## Mg2SnTe4 [Pnma]
ML-r2SCAN+rVV10 results
magnetization M: 0.000 Bohr magnetons per atom